cubic Ca₃TlAsSe₃ in I4̄3m, neutral Va_Se center, selenium-rich environment
functional: ML-r2SCAN+rVV10
formation energy: 3.00 eV

hexagonal TbRuAs in P$\bar{6}$2m, no. 189, neutral V$_{Tb}$, under terbium-rich conditions
functional: ML-r2SCAN
formation energy: 3.55 eV

hexagonal ScCaSi in P$\bar{6}$m2, no. 187, neutral V$_{Ca}$, under calcium-rich conditions
functional: ML-r2SCAN
formation energy: 1.29 eV

rhombohedral Nb$_{2}$NiAl$_{3}$ in R$\bar{3}$m, no. 166, neutral V$_{Nb}$, under niobium-rich conditions
functional: ML-r2SCAN
formation energy: 3.26 eV

monoclinic NbNiSi in C2/c, no. 15, neutral V$_{Nb}$, under niobium-rich conditions
functional: ML-r2SCAN
formation energy: 3.29 eV

trigonal bismuth monoselenide in P$\bar{3}$m1, no. 164, neutral V$_{Se}$, under selenium-rich conditions
functional: ML-r2SCAN+rVV10
formation energy: 1.92 eV

orthorhombic LiY$_{2}$CuSe$_{4}$ in Pmn2$_{1}$, no. 31, neutral V$_{Se}$, under selenium-rich conditions
functional: ML-HSE06+D3
formation energy: 4.03 eV

tetragonal Zr$_{2}$Pd in I4/mmm, no. 139, neutral V$_{Pd}$, under palladium-rich conditions
functional: ML-r2SCAN
formation energy: 2.19 eV